compound  space group  system  theory  result
Mg-Pt-Ga compound Mg6PtGa2  P-62m  -  ML-DFT-r2SCAN  absorption of a small sphere in water (400 to 700 nm) 11.3 μm²/μm³
sodium molybdenum oxide (Na2MoO3)  P2_1/c  -  ML-DFT-r2SCAN  vibrational free energy (50 K) 59.2 meV/atom
lanthanum zirconium aluminum oxide (La7Zr2Al3O19)  P2_1  T = 300 K  ML-DFT-r2SCAN  median lifetime (heat carriers) 8.3 ps
Ba-Pt-Zn compound Ba6PtZn2  P2_1/c  -  ML-DFT-r2SCAN  density 4.67 g/cm³
BaNd2SnO5  Immm  -  ML-r²SCAN+U shifted to the HSE06 gap  Abbe number 14.1
potassium calcium dysprosium phosphide (K2CaDyP2)  P-4m2  -  ML-r²SCAN+rVV10  formation energy with spin-orbit coupling -0.97 eV/atom
PaAsS  P4/nmm  -  ML-DFT-r2SCAN  lowest plasma frequency 0.73 eV
C9H7F3OS  P-1  -  ML-r²SCAN+rVV10  hole density of states mass 8.5 m_e
La3Ir7Ag2  R-3m  -  ML-DFT-r2SCAN  density 14.5 g/cm³
Mg2Ag3Al2  C2/m  -  ML-DFT-r2SCAN  volume 18.1 Å³ per atom
ordered CrGa0.5Al0.5  P2_1/m  -  ML-DFT-r2SCAN  lead of parallel spins over the best other order -279 meV per magnetic atom
YScCuBi3Pt3  F-43m  -  ML-DFT-r2SCAN  permittivity at 633 nm (ε2) 22.0